Compound, Space group, Functional, Remark, Highest phonon wavenumber at q = 0 (without LO–TO splitting) [cm⁻¹]
Li4P2O7, P21/c, ML-DFT (r2SCAN), without LO-TO splitting, 1201